ML estimates for materials that may not exist (not first-principles results).

crystal & space group & system & method & work function [eV] \\
\hline
Pr3Li4Ge4 & Immm & (121) face & ML-r2SCAN & 3.5 \\
Ga8Si & Pmma & (101) face & ML-r2SCAN & 4.2 \\
Nb3WMo8 & Immm & (101) face & ML-r2SCAN & 3.8 \\
Ta6Ru6OsFe & Cm & (100) face & ML-r2SCAN & 4.3 \\